Surrogate-model predictions

Compound, Symmetry, Case, Theory, Result
4H-SiC, P63mc, S on C's site next to S on C's site, estimated HSE06, binding energy (positive if they attract) (S_C(0) + S_C(+1) → S_C–S_C(+1)) 0.33 eV
monoclinic hafnium(IV) oxide, -, Zr–Re complex (Zr_Hf–Re_Hf), ML-predicted HSE06, binding energy (positive if they attract) (Re_Hf(-2) + Zr_Hf(-1) → Re_Hf–Zr_Hf(-3)) -0.01 eV